Machine-learning estimates, not calculations

[ML-r²SCAN+rVV10] C2/m Nb6C5(11-1) on P-31m SrSb2O6(11-20) (remark: this method failed a lab check: work of separation): W_sep = 3.7 J/m2
[ML-r²SCAN+rVV10] P-4m2 Si3Ge(112) [diamond structure (110)] on Fd-3m MgSc2S4(110): W_sep = 1.1 J/m2
[ML-r²SCAN+rVV10] P63/mmc Hf2S(0001) on Pm-3m Cu3Au(111): W_sep = 3.8 J/m2
[ML-r²SCAN+rVV10] W₂B(211)/SrMg(110) junction: W_sep = 2.5 J/m2
[ML-r²SCAN+rVV10] Pm-3m NbO(110) on F-43m CdS(110) (remark: this method failed a lab check: work of separation): W_sep = 1.3 J/m2
[ML-r²SCAN+rVV10] P63/mmc AuSn(10-10) on R-3m RbHoSe2(10-11) (remark: this method failed a lab check: work of separation): W_sep = 0.6 J/m2
[ML-r²SCAN+rVV10] TaC(100)/ZrS₂(0001) junction (remark: this method failed a lab check: work of separation): W_sep = 1 J/m2
[ML-r²SCAN+rVV10] Ta₂B(001)/ZrIr₃(100) junction: W_sep = 6.9 J/m2
[ML-r²SCAN+rVV10] ScB₂(11-20)/Na₃AgO₂(001) junction (remark: this method failed a lab check: work of separation): W_sep = 1.7 J/m2
[ML-r²SCAN+rVV10] IrGe₄(0001)/LaRh₂(111) junction: W_sep = 3.3 J/m2
[ML-r²SCAN+rVV10] Rb₂Se(110)/SnO₂(100) junction: W_sep = 0.8 J/m2
[ML-r²SCAN+rVV10] Y₂SiO₅(11-1)/PbTe(111) junction: W_sep = 0.7 J/m2
[ML-r²SCAN+rVV10] Ba₂ZrO₄(001)/MgTa₂O₆(100) junction: W_sep = 0.5 J/m2
[ML-r²SCAN+rVV10] Mo(110) on Nb₂C(01−12) (anti-CdI2 type) (remark: this method has passed no lab check, and failed one on pairs that react): W_sep = 4 J/m2
[ML-r²SCAN+rVV10] Ni₃Si(110)/Tl₂O(0001) junction (remark: this method failed a lab check: work of separation): W_sep = 1.7 J/m2
[ML-r²SCAN+rVV10] InBr(010)/ferroelectric orthorhombic HfO₂(100) junction: W_sep = 0.4 J/m2